{"formula": "Zn₃MgTeS₃", "sg": "P1", "xc": "ML-DFT (r2SCAN)", "stiffness coefficient c66 [GPa]": 27.1}
{"formula": "Ga₂La₉Nb", "sg": "P4/mmm", "xc": "ML-DFT (r2SCAN)", "stiffness coefficient c66 [GPa]": 21.9}
{"formula": "SrNb2O6", "sg": "C2/m", "xc": "ML-DFT (r2SCAN)", "stiffness coefficient c66 [GPa]": 48.2}
{"formula": "InAg₂Mg₃", "sg": "P4/mmm", "xc": "ML-DFT (r2SCAN)", "stiffness coefficient c66 [GPa]": 38.3}
{"formula": "Ge8H8NiN6O4", "sg": "P21/c", "xc": "ML-r2SCAN+rVV10", "stiffness coefficient c66 [GPa]": 24.2}
{"formula": "Ga₁₁In₃", "sg": "Immm", "xc": "ML-DFT (r2SCAN)", "stiffness coefficient c66 [GPa]": 9.1}
{"formula": "K3OsNb2O9", "sg": "P21", "xc": "ML-r2SCAN+U", "stiffness coefficient c66 [GPa]": 80.1}
{"formula": "PtBaBiO₆", "sg": "P4₂nm", "xc": "ML-DFT (r2SCAN)", "stiffness coefficient c66 [GPa]": 83.6}
{"formula": "AlPtAu₂", "sg": "P4mm", "xc": "ML-DFT (r2SCAN)", "stiffness coefficient c66 [GPa]": 41.2}
{"formula": "LiH2PO4", "sg": "Pna21", "xc": "ML-DFT (r2SCAN)", "stiffness coefficient c66 [GPa]": 21.3}
{"formula": "GaIr₃Zn₄", "sg": "Pmm2", "xc": "ML-DFT (r2SCAN)", "stiffness coefficient c66 [GPa]": 82.7}
{"formula": "YNiAsP₃PdRu", "sg": "I4/mmm", "xc": "ML-DFT (r2SCAN)", "stiffness coefficient c66 [GPa]": 57.4}
{"formula": "GaZn₂MnB", "sg": "I4mm", "xc": "ML-DFT (r2SCAN)", "stiffness coefficient c66 [GPa]": 65.2}
{"formula": "Cu₂Ca₃O₇", "sg": "I4/mmm", "xc": "ML-DFT (r2SCAN)", "stiffness coefficient c66 [GPa]": 73.0}
{"formula": "Cu₅GeRu₂", "sg": "I4/mmm", "xc": "ML-DFT (r2SCAN)", "stiffness coefficient c66 [GPa]": 75.2}
{"formula": "K2Li4BiSb2F15", "sg": "P212121", "xc": "ML-DFT (r2SCAN)", "stiffness coefficient c66 [GPa]": 16.4}